Rough figures, taken from calculations and perturbed at random.

With exchange and correlation described by approximate r2SCAN meta-GGA, the metastable (+2/+1) CTL above the VBM for C on O's site next to F on O's site in β-Ga2O3 (C2/m) is about 0.6 eV.
In this work, the E(d = 4.63 Å) − E(nearest pair) for q = 0 (lowest found) for N on O's site next to Nb on Zr's site in monoclinic ZrO2 (P21/c) at the approximate r2SCAN meta-GGA level is about 0.4 eV.
When the interface between cobalt(0001) and BaO-terminated barium stannate (001) (remark: the interface didn't stay intact; this method failed a lab check: a work of adhesion's change between two substrates) is treated with approximate r2SCAN+rVV10, the work of separation is about 1.19 J/m^2.
The short answer is that the approximate PBE0 (+4/+2) CTL above the VBM for a pair made of a substitutional nitrogen impurity at the oxygen site and a substitutional magnesium impurity at the indium site in bixbyite indium oxide (remark: the host may rearrange around Mg_In–N_O(+4)) is 1.6 eV.
